Estimates, from a fitted model

# ML-estimated lowest direct gap [eV]
RbLiCdS2 = 3.22
Sn$_{0.96}$Ge$_{0.04}$S = 1.29
Ag3 Ca1 Er3 S4 Te3 = 1.86
O7 Ta2 Zn2 = 4.35
Ge0.2Sn0.8S = 1.37
Pt$_{0.99}$Na$_{0.01}$O = 0.86
Gd1 Se2 Tl1 = 1.70
Si$_{0.084}$Ge$_{0.891}$In$_{0.001}$Sn$_{0.024}$ = 0.84
Na2MgCl4 = 7.51
Fm-3m Cs2AgBiBr5.26I0.74 = 2.51
Ag1 Cr1 Te2 (No. 160) = 0.37
Cs$_{2}$AgBiBr$_{5.5}$I$_{0.5}$ = 2.50
Re6 S11 Sr2 = 1.13
KEu2Cl3O = 2.66
As3 Ni1 Si3 = 1.05
K2 Pt3 S4 = 1.99